Within ML-r2SCAN with HSE06 band edges, substitutional tin on the bismuth site (Sn<sub>Bi</sub>) in sillenite Bi<sub>12</sub>GeO<sub>20</sub> (under the most favorable growth conditions for the defect) (remark: further charges may be stable) is found to have a formation energy (charge 0, Fermi level at VBM) of 1.9 eV. N on O's site in TeO2 [Fdd2] (in the growth that favours it most) was studied in ML-r2SCAN with HSE06 band edges (remark: further charges may be stable), where its formation energy (charge 0, Fermi level at VBM) equals 3.7 eV. Substitutional oxygen on the sulfur site (O<sub>S</sub>) in SrMg<sub>4</sub>Si<sub>2</sub>S<sub>11</sub> [Cm] (under the most favorable growth conditions for the defect) was studied in ML-r2SCAN+rVV10 with HSE06 band edges (remark: further charges may be stable), where its formation energy (charge 0, Fermi level at VBM) equals 0.8 eV. Within ML-r2SCAN with HSE06 band edges, Sb on Mn's site in MnCr2TiO6 [R3] (in the growth that favours it most) (remark: further charges may be stable) is found to have a formation energy (charge 0, Fermi level at VBM) of 2.1 eV.